Machine-learning estimates for materials that may not exist

CoLu2O4 (space group Fd-3m) (at 300 K) was studied in ML-r2SCAN+U, where its κph with boundary scattering for 100 nm grains equals 6.8 W/mK. Within ML-DFT (r2SCAN), tetragonal Fr10FeTa4O20 (space group I4/m) (temp. 300 K) is found to have a κph with boundary scattering for 100 nm grains of 0.58 W/mK. Within ML-r2SCAN+U, triclinic Sr3CaMn2W2O12 (space group P1) (temp. 300 K) is found to have a κph with boundary scattering for 100 nm grains of 1.83 W/mK. C13H19NO2 (space group P-1) (at 300 K) was studied in ML-DFT (r2SCAN), where its κph with boundary scattering for 100 nm grains equals 1.67 W/mK.